These calculated values have been blurred a little, so none is exact

Crystal; System; Theory; Activation energy for migration (along [0 0 1]) [eV]
polar orthorhombic HfO2; S on interstitial sites with charge -2; approximate r2SCAN; 1.32